Estimated by a model fitted to DFT

ML-HSE06 predicts that Na on Ga's site next to interstitial O in α-GaN has a pair binding energy (Na_Ga(0) + O_i(+1) → Na_Ga–O_i(+1)) of 1.7 eV.
ML-predicted r2SCAN predicts that Mn migration by the vacancy mechanism in CdTe (F-43m) (zinc-blende, on Cd's site, paired with a vacancy of Cd, charge +3) has a kinetic barrier to long-range diffusion of 1.74 eV.
surrogate HSE06 gives As on Zn's site next to Si on In's site in crystalline InGaZnO4, with Ga and Zn ordered in rows (remark: shallow levels aren't counted) a thermodynamic +3/+2 level above the valence band of 1.57 eV.
surrogate HSE06 gives substitutional W on the Zr site and the Hf-on-Zr substitution on neighbouring sites in monoclinic ZrO2 (P21/c) (remark: shallow levels aren't counted) a E(+1/0) − E_VBM of 3.51 eV.
ML-HSE06 predicts that the nearest-neighbour configuration of substitutional K on the Si site and substitutional Li on the Si site in α-quartz SiO2 (P3221) has a binding energy (positive if they attract) (K_Si(0) + Li_Si(0) → K_Si–Li_Si(0)) of 5.08 eV.
ML-HSE06 gives the Ca_Hf-Zr_Hf complex in o-HfO2 (Pca21) (remark: shallow levels aren't counted) a +1/0 level, VBM-referenced of 0.49 eV.
ML-predicted r2SCAN gives the +4 state of Sn_i in ZnS (F-43m) (zinc-blende) a rate-limiting migration barrier of 1.9 eV.
estimated HSE06 gives Cl occupying one O site and a vacant O site side by side in bixbyite In2O3 (remark: shallow levels aren't counted) a thermodynamic charge transition level (+3/+2) from the valence band of 2.27 eV.